Estimates, from a fitted model

# room-temperature ML-estimated high-frequency permittivity for cubic HgBi2O4 (No. 227)
value = '4.8'

# room-temperature ML-estimated high-frequency permittivity for Sb1.98Nb0.02O5
value = '4.5'